Surrogate-model predictions

| Compound | Method | Remark | Separation work [J/m2] |
|---|---|---|---|
| film of PtTe (0001) on trivanadium silicide (100) | estimated r²SCAN+rVV10 | - | 2.2 |
| Pnma PdSi(011) on P42/mnm TiO2(101) | estimated r²SCAN+rVV10 | this method failed a lab check: work of separation | 1.5 |